These calculated values have been blurred a little, so none is exact

α-quartz SiO2, P atom occupying a Si site next to a vacant O site by approximate HSE06 (remark: P_Si–v_O(-3) is lower with its parts further apart; P_Si–v_O(-3) may not be converged; at or just beyond a band edge in HSE06) → -1/-3 level relative to the VBM 7.87 eV
zinc-blende GaAs, Si at a site normally held by Ga with a single Ga vacancy as its nearest neighbour by approximate HSE06 → thermodynamic -1/-2 level above the valence band 0.24 eV
cubic Y2O3 (Ia-3), 1NN complex of Al on the Y sublattice with Si substituting for Y by approximate HSE06 (remark: some electrons of Al_Y–Si_Y(-2) may be the host's own) → -1/-2 level relative to the VBM 5.89 eV
wurtzite AlN, nearest-neighbour configuration of Si on the Al sublattice and substitutional Si on the Al site by approximate HSE06 (remark: at or just beyond a band edge in HSE06) → (0/-2) level measured from the valence band maximum 5.89 eV
monoclinic ZrO2, substitutional carbon on the oxygen sublattice by approximate HSE06 (remark: C_O(+6) may not be converged; the host may rearrange around C_O(+4)) → position of the +6/+4 level above the VBM 1.95 eV
monoclinic HfO2, extra H atom between lattice sites immediately neighbouring Ca on the Hf sublattice by approximate HSE06 (remark: the host may rearrange around Ca_Hf–H_i(+1)) → +1/-1 ionization level above the VBM 0.47 eV
sapphire (Al2O3), interstitial H beside a missing Al atom by approximate HSE06 (remark: the host may rearrange around v_Al–H_i(+2); the host may rearrange around v_Al–H_i(+1)) → transition level above valence band (+2/+1) 0.75 eV
β-Ga2O3 (C2/m), Be on Ga's site next to Fe on Ga's site by approximate HSE06 → ε(+1/0) above the valence band maximum 1.29 eV
diamond (C), P_C-C_i complex by approximate HSE06 (remark: P_C–C_i(+1) is lower with its parts further apart) → ε(+2/+1) − E_V -0.12 eV
silicon, 1NN complex of an extra F atom between lattice sites with one Pt atom in place of a host Si atom by approximate HSE06 → ε(+1/0) above the valence band maximum 0.57 eV
wurtzite GaN, 1NN complex of a vacancy on the Ga sublattice with substitutional Mg on the Ga site by approximate HSE06 (remark: Mg_Ga–v_Ga(-4) may not be converged; Mg_Ga–v_Ga can rearrange into a lower defect) → location of ε(-3/-4) above the valence band edge 3.29 eV
4H-SiC (P63mc), B on C's site next to interstitial O by approximate HSE06 → energy of the +1/-1 transition above the valence band top 1.96 eV